Rough figures, taken from calculations and perturbed at random

Compound	Symmetry	Case	Theory	Remark	Result
sinoite (Si2N2O)	-	complex of aluminum replacing a silicon atom and carbon on the nitrogen site	approximate HSE06	-	Fermi-level-dependent binding energy at the conduction band's bottom -1.93 eV
alpha-quartz SiO2	P3221	Al on Si's site next to Mg on Si's site	approximate HSE06	the host may rearrange around Al_Si–Mg_Si(+2); the host may rearrange around Mg_Si(+1); a lower state of Mg_Si(+1) may be missing	binding energy when E_F lies at the valence band's top 1.93 eV
monoclinic ZrO2	P21/c	single Ge atom replacing Zr immediately neighbouring Cl on the O sublattice	approximate HSE06	-	energy gain upon Cl_O(+1) + Ge_Zr(-2) → Cl_O–Ge_Zr(-1) 1.23 eV
c-In2O3	-	interstitial O atom next to substitutional Mo on the In site	approximate HSE06	-	stabilization energy of the pair in Mo_In(+3) + O_i(0) → Mo_In–O_i(+3) 0.86 eV
α-Al2O3	-	complex of silicon in place of one aluminum atom and interstitial oxygen	approximate HSE06	-	pair binding energy at total charge +2 -0.14 eV
monoclinic HfO2	P21/c	Nb atom occupying a Hf site beside Mg on the Hf site	approximate HSE06	-	pair binding energy for a Fermi level at the conduction band's bottom -0.65 eV
BN	F-43m	one O atom in place of a host N atom and the H_i defect side by side	approximate HSE06	-	binding energy (Fermi level at the conduction band's bottom) 1.62 eV
β-Si3N4	P63/m	single B atom replacing Si immediately neighbouring Si on the N sublattice	approximate HSE06	B_Si–Si_N can rearrange into a lower defect	binding energy of the +1 complex 2.43 eV
zircon-type HfSiO4	-	first-neighbour pair formed by a vacancy on the Si sublattice and Ti at a site normally held by Hf	approximate HSE06	the host may rearrange around Ti_Hf–v_Si(-5); Ti_Hf–v_Si(-5) may not be converged; Ti_Hf–v_Si can rearrange into a lower defect; v_Si(-4) may not be converged; v_Si can rearrange into a lower defect	fixed-charge binding energy for Ti_Hf(-1) + v_Si(-4) → Ti_Hf–v_Si(-5) -1.5 eV
wurtzite GaN	-	substitutional calcium on the gallium sublattice next to the nitrogen vacancy	approximate HSE06	-	binding energy (positive if they attract) (Ca_Ga(0) + v_N(+2) → Ca_Ga–v_N(+2)) 2.52 eV
wurtzite AlN	P63mc	Li on Al's site next to Zn on Al's site	approximate HSE06	-	binding energy associated with Li_Al(0) + Zn_Al(-1) → Li_Al–Zn_Al(-1) 0.32 eV
wurtzite ZnO	P63mc	single Mg atom replacing Zn as a nearest neighbour of the N_O substitutional defect	approximate HSE06	-	fixed-charge binding energy (q = 0) -0.27 eV